Estimated by a model fitted to DFT

Calculations on the W_Zr-Mn_i complex in baddeleyite (ZrO2) with estimated HSE06 yield a defect-pair binding energy for W_Zr(0) + Mn_i(0) → W_Zr–Mn_i(0) of 0.53 eV.
With estimated HSE06, we obtain for carbon in place of one gallium atom paired with a Se_P substitution in zinc-blende GaP (space group F-43m) an energy lowering upon pairing, C_Ga(+1) + Se_P(+1) → C_Ga–Se_P(+2) of -0.31 eV.
With surrogate HSE06, we obtain for Ca substituting for Hf next to C on the Hf sublattice in monoclinic HfO2 (remark: shallow levels aren't counted) a transition level above valence band (0/-2) of 1.63 eV.
With estimated HSE06, we obtain for Cl on O's site next to F on O's site in A-La2O3 an energy released by the reaction Cl_O(+3) + F_O(+1) → Cl_O–F_O(+4) of -0.36 eV.
With ML-HSE06, we obtain for diffusing Mo interstitials carrying total charge +2 in GeO2 (α-quartz) a migration barrier of 1.24 eV.
Calculations on Ga on As's site next to interstitial Cr in zinc-blende GaAs with estimated HSE06 (remark: shallow levels aren't counted) yield a E(+1/0) − E_VBM of 0.19 eV.
With ML-r2SCAN, we obtain for interstitial Ni atoms [0] in ZnO (space group P63mc) (wurtzite) a long-range migration barrier of 0.68 eV.
With estimated HSE06, we obtain for a missing O atom beside P on the In site in bixbyite In2O3 (remark: shallow levels aren't counted) a +4/+2 thermodynamic level (from VBM) of 1.85 eV.